Estimates, from a fitted model

For each compound: ML-estimated band-gap energy [electronvolts]; ML-estimated thermal expansion coefficient α [×10⁻⁶ K⁻¹]
K2Al3AgSe6: 2.76 19.7
Sr0.9Ba0.1F2: 10.54 20.3
TlCoO3: 1.04 9.3
MgRh2S4: 1.41 7.0
Cs3SbBiCl9: 2.81 33.2
YIn2Ge4Ir4: 0.27 8.4
Ag2SiIn2S6: 2.41 9.0
Ag2AuF5: 2.35 20.8
Rb3Zn(BO2)5: 4.66 20.8
Br2Cu3S2 (No. 62): 1.40 19.7
YbSb2O0.4S3.6: 1.15 13.6
Eu0.1Te1.9Ru: 0.32 9.4
Sn2SbS1.7Se0.3I3: 1.57 22.1
RbNbAg2S4: 2.36 21.0
Pb0.8Ca0.2Cl2: 4.44 25.7
Cd2HoI4Br3: 3.38 24.7
Ag2Ge2Mn3Se8: 1.87 8.1
RbHgI2Br: 2.66 33.5
LaCo0.8Nb0.2O3: 1.47 11.2
CoFeTiSi0.2Al0.8: 0.11 9.3
In1.06Cu0.94S2.1: 1.45 8.7
Co(GeP)3: 0.87 10.1
Rb2VKS4: 2.28 30.6
Sr3Mn2Cu2S2O5: 1.24 13.3
Cu0.054K0.126HfSe2: 1.10 12.3
Cs2GePtBr6 (No. 221): 1.66 32.1
Li6W0.75Cr0.25N4: 2.60 18.8
KLaGa4Se8 (No. 70): 2.48 13.0
GePb2I12: 1.67 32.1
RbAgZrTe3 (No. 63): 0.50 22.6
ZnBr: 3.55 30.8
B0.94H0.06: 1.62 7.5